Properties predicted by machine learning (not simulated directly):

ML-r2SCAN run on amorphous 78ZnO–13TiO₂–9SnO₂ (mol%) (remark: a learned potential made the glass) finished: static dielectric constant = 15.2
ML-r2SCAN run on amorphous 36.7Al₂O₃–56.1HfO₂–7.2Ta₂O₅ (mol%) (remark: a learned potential made the glass) finished: static dielectric constant = 13.8
ML-r2SCAN run on amorphous 88.7Ta₂O₅–11.3SnO₂ (mol%) (remark: a learned potential made the glass) finished: static dielectric constant = 18.9
ML-r2SCAN run on amorphous 68.5Y₂O₃–11.7Ta₂O₅–19.8HfO₂ (mol%) (remark: a learned potential made the glass) finished: static dielectric constant = 19.5
ML-r2SCAN run on a-Si₀.₅₄B₀.₂₇Al₀.₁₉O₀.₄₈₃N₀.₈₅₈ (remark: a learned potential made the glass) finished: static dielectric constant = 7.02
ML-r2SCAN run on a-Hf₀.₈₃Ti₀.₁₇O₁.₃₅₇N₀.₄₂₉ (remark: a learned potential made the glass) finished: static dielectric constant = 23.7
ML-r2SCAN run on amorphous W73Si23P4 oxide (remark: a learned potential made the glass) finished: static dielectric constant = 8.7
ML-r2SCAN run on amorphous 74.2SiO₂–21.4Ga₂O₃–4.4B₂O₃ (mol%) (remark: a learned potential made the glass) finished: static dielectric constant = 5.42
ML-r2SCAN run on a-Si₆₃C₃₇ (ρ = 2.454 g/cm³) (remark: a learned potential made the glass) finished: static dielectric constant = 15.7
ML-r2SCAN run on a-Ge₃₃Si₃₂Te₃₅ (remark: a learned potential made the glass) finished: static dielectric constant = 18.6
ML-r2SCAN run on amorphous 39.6HfO₂–34.2CaO–19.3GeO₂–7P₂O₅ (mol%) (remark: a learned potential made the glass) finished: static dielectric constant = 12.2
ML-r2SCAN run on amorphous 22.7Al₂O₃–42.9SiO₂–34.4HfO₂ (mol%) (remark: a learned potential made the glass) finished: static dielectric constant = 8.7
ML-r2SCAN run on a-Sb₄₀As₆Se₅₀Te₄ (remark: a learned potential made the glass) finished: static dielectric constant = 29.4
ML-r2SCAN run on amorphous 55MgO–45SiO₂ (mol%) (remark: a learned potential made the glass) finished: static dielectric constant = 7.38
ML-r2SCAN run on amorphous 72Ta₂O₅–18Nb₂O₅–10Al₂O₃ (mol%) (remark: a learned potential made the glass) finished: static dielectric constant = 17.7
ML-r2SCAN run on a-Ge₂₅Sb₁₉Se₅₆ (remark: a learned potential made the glass) finished: static dielectric constant = 19.3
ML-r2SCAN run on a-P₁₆As₂Se₈₂ (remark: a learned potential made the glass) finished: static dielectric constant = 9.7
ML-r2SCAN run on a-Ge₂₂Te₉Se₆₉ (remark: a learned potential made the glass) finished: static dielectric constant = 9.1
ML-r2SCAN run on amorphous 55.5CaO–15.6La₂O₃–20.8ZrO₂–8.1SrO (mol%) (remark: a learned potential made the glass) finished: static dielectric constant = 19.0
ML-r2SCAN run on amorphous 30SiO₂–28SrO–23HfO₂–19CaO (mol%) (remark: a learned potential made the glass) finished: static dielectric constant = 11.3
ML-r2SCAN run on amorphous 69.1SiO₂–16.4Al₂O₃–9.7SrO–4.8La₂O₃ (mol%) (remark: a learned potential made the glass) finished: static dielectric constant = 6.96
ML-r2SCAN run on amorphous 56.7ZrO₂–32.2TiO₂–11.1La₂O₃ (mol%) (remark: a learned potential made the glass) finished: static dielectric constant = 24.9
ML-r2SCAN run on a-Si₀.₅₁Ca₀.₄₉O₁.₀₀₇N₀.₃₃₆ (remark: a learned potential made the glass) finished: static dielectric constant = 10.3
ML-r2SCAN run on amorphous Si68B17Al9Ba6 oxynitride with 12% N (remark: a learned potential made the glass) finished: static dielectric constant = 5.15